Machine-learning estimates, not calculations

Compound, Method, Remark, W_sep [J/m2]
nickel germanide (001) [Pnma] on top of calcium oxide (100) [Fm-3m], estimated r2SCAN+rVV10, this method failed a lab check: work of separation, 1.1